Estimates for ideal, clean interfaces

ML-predicted r2SCAN+rVV10 gives Cmcm TiSi2(010) on Fm-3m Ac(111) a work of separation W_sep of 2.52 J m-2.
ML-predicted r2SCAN+rVV10 gives R-3m AgScO2(01-12) on Fm-3m BaTe(100) a work of separation W_sep of 0.65 J m-2.
ML-predicted r2SCAN+rVV10 gives Co2MnGa (110) grown on PdGa (110) a work of separation W_sep of 3.26 J m-2.
ML-predicted r2SCAN+rVV10 gives an Os (0001)/NaF (110) stack (remark: this method failed a lab check: a work of adhesion's change between two substrates) a work of separation W_sep of 0.6 J m-2.
ML-predicted r2SCAN+rVV10 gives VRh3 (111) grown on TiO2 (101) (P42/mnm) (remark: this method failed a lab check: work of separation) a work of separation W_sep of 2.23 J m-2.
ML-predicted r2SCAN+rVV10 gives Fd-3m LaMg2(100) on Cmcm DyCl3(001) (remark: this method failed a lab check: work of separation) a work of separation W_sep of 1.24 J m-2.
ML-predicted r2SCAN+rVV10 predicts that Ti (0001) grown on Au (100) has a work of separation W_sep of 4.34 J m-2.
ML-predicted r2SCAN+rVV10 predicts that Fm-3m CdF2(111) on Fm-3m CsH(100) has a work of separation W_sep of 0.46 J m-2.
ML-predicted r2SCAN+rVV10 gives Sr(001) on W-ended WC(0001) (tungsten carbide structure) (remark: this method has passed no lab check, and failed one on pairs that react) a work of separation W_sep of 1.83 J m-2.
ML-predicted r2SCAN+rVV10 gives Mo2N (101) grown on Pd2B (101) a work of separation W_sep of 4.18 J m-2.
ML-predicted r2SCAN+rVV10 predicts that R-3m NaLuS2(0001) on Fd-3m Si(110) has a work of separation W_sep of 0.47 J m-2.
ML-predicted r2SCAN+rVV10 gives Fm-3m Ni(100) on Fm-3m PbS(100) (remark: this method failed a lab check: work of separation) a work of separation W_sep of 2.03 J m-2.
ML-predicted r2SCAN+rVV10 gives Pnma TiSi(001) on R-3m Y2C(0001) a work of separation W_sep of 2.56 J m-2.
ML-predicted r2SCAN+rVV10 predicts that MoP (0001) grown on ZrW2 (111) has a work of separation W_sep of 6.72 J m-2.
ML-predicted r2SCAN+rVV10 gives a Hf (0001)/α-silicon nitride-structured Si3N4 (0001) stack (remark: this method failed its lab check) a work of separation W_sep of 3.4 J m-2.
ML-predicted r2SCAN+rVV10 predicts that Pnma Pt2Ge3(100) on R-3m BaSiF6(11-20) (remark: this method failed a lab check: work of separation) has a work of separation W_sep of 0.38 J m-2.
ML-predicted r2SCAN+rVV10 gives LaNi2 (110) grown on V2GaC (0001) a work of separation W_sep of 3.83 J m-2.
ML-predicted r2SCAN+rVV10 gives YPd3 (111) grown on Na (110) a work of separation W_sep of 1.4 J m-2.
ML-predicted r2SCAN+rVV10 predicts that LiZn (100) grown on Zr2Ni (101) has a work of separation W_sep of 2.24 J m-2.
ML-predicted r2SCAN+rVV10 gives Pm-3m MgAu(100) on I4/m Ta4N5(001) a work of separation W_sep of 1.75 J m-2.
ML-predicted r2SCAN+rVV10 predicts that P63/mmc Tm(0001) on Pnma ZrGe(001) has a work of separation W_sep of 2.79 J m-2.
ML-predicted r2SCAN+rVV10 predicts that R-3m Bi(0001) on P6/mmm HfB2(0001) has a work of separation W_sep of 2.09 J m-2.
ML-predicted r2SCAN+rVV10 gives Ga2AsP (001) [zincblende (100)] grown on Zn3P2 (001) a work of separation W_sep of 1.13 J m-2.
ML-predicted r2SCAN+rVV10 predicts that Cr3C (001) grown on LaRu2 (111) has a work of separation W_sep of 3.33 J m-2.
ML-predicted r2SCAN+rVV10 gives P4/mmm MnPd(101) on Pnma Ca2Si(001) (remark: this method failed a lab check: work of separation) a work of separation W_sep of 2.22 J m-2.
ML-predicted r2SCAN+rVV10 gives WSi2 (101) grown on Pd2Si (0001) a work of separation W_sep of 3.16 J m-2.
ML-predicted r2SCAN+rVV10 predicts that ZrRu (110) grown on VP (10-10) has a work of separation W_sep of 3.5 J m-2.
ML-predicted r2SCAN+rVV10 predicts that TaC (100) grown on Ta2Se3 (10-1) has a work of separation W_sep of 0.87 J m-2.
ML-predicted r2SCAN+rVV10 gives YbPd (111) grown on LaCuOS (102) (remark: this method failed a lab check: work of separation) a work of separation W_sep of 1.41 J m-2.
ML-predicted r2SCAN+rVV10 gives CeO2 (110) grown on InGaN2 (100) [wurtzite (11-20)] a work of separation W_sep of 1.15 J m-2.
ML-predicted r2SCAN+rVV10 predicts that a Pt (111)/ZnF2 (110) stack (remark: this method failed a lab check: a work of adhesion's change between two substrates) has a work of separation W_sep of 0.64 J m-2.
ML-predicted r2SCAN+rVV10 predicts that Im-3m Nb(110) on R-3m NaYS2(10-11) (remark: this method failed a lab check: work of separation) has a work of separation W_sep of 1.47 J m-2.